These calculated values have been blurred a little, so none is exact

[approximate HSE06] monoclinic HfO2, nearest-neighbour configuration of N occupying one O site and the Ti_Hf substitutional defect (remark: the host may rearrange around N_O–Ti_Hf(+5); N_O(+5) may not be converged): binding energy (positive if they attract) (N_O(+5) + Ti_Hf(0) → N_O–Ti_Hf(+5)) = 0.95 eV
[approximate HSE06] α-Al2O3, extra, interstitial H atom beside a Zr_Al substitution: pair binding energy (Zr_Al(0) + H_i(-1) → Zr_Al–H_i(-1)) = 1.38 eV